Estimates, from a fitted model

# ML-estimated shear modulus [GPa]
Fe$_{2.925}$Ca$_{0.081}$Mg$_{0.069}$Al$_{1.824}$Pr$_{0.076}$Si$_{3}$O$_{12}$, 90
Nd$_{2}$CaGa$_{2}$O$_{7}$, 72
Ta$_{0.05}$Zr$_{0.95}$Si$_{0.99}$ (Fm$\bar{3}$m, No. 225), 100